Estimated by a model fitted to DFT

Within estimated r2SCAN+rVV10, Im-3m W (100) grown on F-43m ThNiSn (110) (remark: this method failed a lab check: work of separation) is found to have a W_sep of 3.67 J/m².
CuPd (110) on CoSi2 (110) was studied in estimated r2SCAN+rVV10 (remark: this method has passed no lab check, and failed one on pairs that react), where its W_sep equals 3.72 J/m².
Within estimated r2SCAN+rVV10, Pm-3m YPt3(111) on Fm-3m K2PdCl6(111) (remark: this method failed a lab check: work of separation) is found to have a W_sep of 1.47 J/m².
Within estimated r2SCAN+rVV10, F-43m LiAlSi (100) grown on P63mc InN (11-20) is found to have a W_sep of 2.85 J/m².